Formula, Method, Remark, Unrelaxed interfacial separation energy per unit area [J m⁻²]
crystalline ZrCr on amorphous HfO2 with 2 O/nm² between them, ML-DFT-r2SCAN, a learned potential made the glass, 3.73
crystalline Mo3NbC4/amorphous HfO2 gate stack, ML-DFT-r2SCAN, a learned potential made the glass, 1.34
crystalline NbTa/amorphous Al2O3 gate stack, ML-DFT-r2SCAN, a learned potential made the glass, 3.24
"largely disordered AgPb/amorphous ZrO2 gate stack, with 4.5 interfacial O atoms per nm²", ML-DFT-r2SCAN, a learned potential made the glass, 2.47
crystalline NiRu/amorphous SiO2 gate stack, ML-DFT-r2SCAN, a learned potential made the glass, 0.72
Rh3Pb/amorphous Al2O3 gate stack, ML-DFT-r2SCAN, a learned potential made the glass, 0.51
Be3Pt on amorphous Al2O3, ML-DFT-r2SCAN, a learned potential made the glass, 2.92
Nb3Sb/amorphous HfO2 gate stack, ML-DFT-r2SCAN, a learned potential made the glass, 1.19